Crystal	Symmetry	System	Functional	Remark	Result
C10H10S8	#2	-	ML-r²SCAN+rVV10	-	energy of formation 0.06 eV/atom
C (carbon)	#194	single iron impurity atom	ML-r²SCAN+rVV10	-	heat of solution from its element 5.31 eV
Sc2Co2Si	#15	neutral point defect v(Sc), Sc-rich chemical potentials	ML-r2SCAN meta-GGA	-	defect formation energy 2.92 eV
interface between Ti0.9Si0.1O2 and single-layer MoSe2	-	-	ML-r²SCAN with hybrid band edges	a learned potential made the glass; this method failed a lab check	electron barrier 0.09 eV
SrZn5Ni7MoPt4	R-3m	-	ML-r2SCAN meta-GGA	-	plasma frequency 2.68 eV
MgSrGe	#129	-	ML-r2SCAN meta-GGA	-	mean linear thermal expansion at 300 K 15.8 ppm/K
Ca3Ga2N4	C2/c	Sn on Ca's site	ML-r²SCAN with HSE06 band edges	further charges may be stable	transition level above valence band (0/-1) 2.64 eV
FeSb (iron monoantimonide)	#216	(110)-oriented surface	ML-r2SCAN meta-GGA	-	ionization energy 4.82 eV
amorphous Hf77Al16Nb7 oxide	-	-	ML-r²SCAN+rVV10	a learned potential made the glass	Young's modulus 148 GPa
KNa5(C2O4)3	#2	(100)-oriented surface	ML-r²SCAN+rVV10	-	surface energy 0.38 J/m2
BaPdCuMg	#160	-	ML-r2SCAN meta-GGA	-	energy of formation -0.34 eV/atom
Ge3SiS8	#115	-	ML-r²SCAN and HSE06	-	static permittivity 7.7
C14H8N2O8	#2	-	ML-r²SCAN+rVV10	-	mean electron mass 5.3 m_e
Y2Cu3Zn4	#69	-	ML-r2SCAN meta-GGA	-	energy of formation -0.29 eV/atom
Zr3Ag2Al	#123	-	ML-r2SCAN meta-GGA	-	bulk modulus 111 GPa
MgSe (magnesium selenide)	#194	(11-24)-oriented surface	ML-r2SCAN meta-GGA	-	ionization energy 5.46 eV
Au(001) on a X2 oxyorthosilicate-type Y2SiO5(001) substrate	-	-	ML-r²SCAN+rVV10	this method failed a lab check	work of separation 0.83 J/m²
AgGa5S8	#111	-	ML-r²SCAN+rVV10	-	mean electron mass 0.269 m_e
Pt(111) on a β-NaFeO2-type LiGaO2(100) substrate	-	-	ML-r²SCAN+rVV10 with HSE06 band edges	-	electron barrier 2.29 eV
amorphous Ga20Zr12Se27S41	-	-	ML-r²SCAN+rVV10	a learned potential made the glass	density 3.92 g/cm³
Ba0.5Pb0.5Hf0.75Ti0.25O3/KTaO3 on K0.5Ag0.5TaO3(001)	-	-	an ML model of a dielectric-dependent hybrid with spin–orbit coupling	this method failed a lab check	electron barrier from the first layer into the second -0.68 eV
melt-quenched amorphous Al-Si-O-N (cation ratio Al:Si = 55:45, N/(N+O) = 0.12)	-	-	ML-r²SCAN+rVV10	a learned potential made the glass	density 2.80 g/cm³
amorphous Ta0.5Tb0.5O1.71N0.19 on GaN	-	-	ML-r²SCAN with hybrid band edges	a learned potential made the glass; this method failed a lab check; 4f levels left out	electron barrier 1.38 eV
Lu2Sc2Hf3O12	#2	(031)-oriented surface	ML-r2SCAN meta-GGA	-	ionization energy 6.55 eV
melt-quenched amorphous Ge–Sb–Te (30 at.% Ge, 9 at.% Sb and 61 at.% Te)	-	-	ML-r²SCAN+D3	a learned potential made the glass	predicted gap without tail states 0.91 eV
F-43m ZrCoBi(110) deposited on R-3m SrZrN2(10-14)	-	-	ML-r²SCAN+rVV10 with HSE06 band edges	-	valence offset (film less substrate) 0.75 eV
Ba3Al2O6	I4/mmm	-	ML-r²SCAN+rVV10	-	mean electron mass 0.62 m_e
LaYO3/K0.5Ag0.5TaO3 heterojunction grown on Ba0.5Ca0.5Zr0.75Ti0.25O3(001)	-	-	an ML model of a dielectric-dependent hybrid with spin–orbit coupling	this method failed a lab check	hole barrier from the first layer into the second -0.32 eV
single-layer MoSSe (Se side down) in contact with Y(10-10)	-	-	ML-r²SCAN+rVV10	-	unrelaxed work of separation 1.78 J/m²
PbSn3Se4	#6	-	ML-r²SCAN+rVV10	-	energy of formation -0.50 eV/atom
La3Ta2P2As4	#139	-	ML-r2SCAN meta-GGA	-	shear modulus 48.6 GPa
single-layer WSi2N4 in contact with Ta2Se	-	-	ML-r²SCAN+rVV10 with HSE06 band edges	this method failed a lab check	electron barrier 0.84 eV